Rough figures, taken from calculations and perturbed at random.

The approximate PBE0 prediction for the pairing energy (> 0 is attractive) for Hf_Si^{0} + N_O^{-1} → (Hf_Si–N_O)^{-1} of a Hf–N defect pair (HfSi–NO) in α-quartz SiO2 is -0.01 eV.
If you need the barrier height ΦBn for the Al/InAlP2(001) interface (remark: this method failed a lab check: a barrier's change between two contacts on one III–V crystal; this method failed a lab check: a barrier's change between two nitrides or other such compounds on Si or Ge), approximate r2SCAN with HSE06 band edges gives 1.2 eV.
[approximate r2SCAN (Ansatz, relaxing)] The GB segregation energy E_seg per defect for a Σ7(123) grain boundary in Mo with S in hole 1 and S for its tight atom is -2.32 eV.
Estimated migration barrier in the (0 0 1) plane for Sb interstitial migration in tetragonal SnO (P4/nmm, q = -1) (approximate HSE06): 0.91 eV.
Based on approximate r2SCAN, the relative energy of the most stable configuration found at 4.3 Å separation (q = +3, closest pair set to zero) for Zr on In's site next to a vacancy of O in bixbyite In2O3 (Ia-3) is estimated at -0.60 eV.
Going by approximate r2SCAN, the interface segregation energy with respect to a bulk-like site in Si0.75Ge0.25 for the Si0.75Ge0.25/Si(110) heterojunction with Br incorporated interstitially at the interface (sheet concentration of 0.6×10¹⁴ atoms/cm²) (remark: another sort of site lies lower; the alloy is an ordered stand-in) should be about -0.02 eV.
What does approximate r2SCAN give for the (0/+1) CTL above the VBM of Cl on C's site next to P on Si's site in 4H-SiC (P63mc)? 2.01 eV.
We consider K interstitial migration in AlAs (q = +1), for which the approximate r2SCAN 3D migration energy barrier Em is about 1.65 eV.
Note on Mg substituting for Ge or Si at the Ge/Si(110) heterointerface (sheet concentration of 1.59×10¹⁴ atoms/cm²): segregation energy relative to bulk silicon with approximate r2SCAN is about -0.96 eV.
For a K–H defect pair (K_Sn–H_i) in alpha-SnO (P4/nmm), the approximate HSE06 pairing energy (> 0 is attractive) for neutral pair from neutral constituents is about 1.39 eV.
For substitutional Zn on Ge or Si sites at the Si0.5Ge0.5/Ge(001) interface (sheet concentration of 1.55×10¹⁴ atoms/cm²) (remark: the alloy is an ordered stand-in), the interface segregation energy with respect to a bulk-like site in Si0.5Ge0.5 expected from approximate HSE06 is -0.38 eV.
Method: approximate r2SCAN+rVV10 with HSE06 band edges; property: Ev(HfS2) - Ev(GaSe); structure: a bilayer with GaSe on top of HfS2 (remark: this method failed a lab check: barrier for holes); value: -0.60 eV.
Property: ΔEm ([0 0 1] direction); system: Zn interstitial migration in zircon-type HfSiO4 (I4_1/amd, q = 0); approximate r2SCAN value: 0.30 eV.
